Estimates, from a fitted model

Columns: ML-estimated formation enthalpy [eV/atom]; ML-estimated Young's modulus [gigapascals]; ML-estimated highest optical mode frequency [wavenumbers]
Ir3RuS8, -0.52, 151, 449
Sr0.15Ca0.85MnO3, -2.58, 247, 732
FeH2, 0.00, 178, 1640
Y2Si17, -0.15, 140, 465
Ce2Ru3P5 (P4/mnc), -1.08, 196, 426
PCl4P3, -0.51, 13.8, 492
Na2PtF6, -2.27, 43.3, 616
AgPbCO, -0.26, 42.5, 1442
Ba2IN, -1.33, 43.7, 345
Cu3AgI7, -0.27, 21.5, 189
ScBi2ClO4, -2.15, 100, 583
PbBr4, -0.56, 12.8, 225
Gd5Mn3, -0.10, 58, 181
Zr0.9Hf0.1Se0.9, -1.44, 156, 248
Sc2Au, -0.69, 97, 245
Zr4Pb2S, -0.86, 130, 352
P2S5, -0.24, 21.1, 631
Sr2Yb2Zr2Ge2O13, -3.25, 165, 843
LaO2, -3.27, 162, 689
Cu11As3, -0.02, 102, 251
Y3MgCuNi, -0.28, 69, 235
CeMg2, -0.12, 47.8, 243
La3Ga2, -0.56, 58, 164
Li3Sc3Al3SbTe9, -1.02, 54, 370
Rb4CdI6, -1.48, 14.1, 131
K2C6O13, -1.59, 27.2, 1821
TaH, -0.18, 211, 1419
InRu, -0.06, 187, 194
PdWO4, -1.66, 105, 885
LiClO3, -0.78, 38.6, 997
CeAl0.1Ni4.9, -0.32, 178, 322
BaBr2(K2O)2 (C2/c), -1.98, 31.5, 343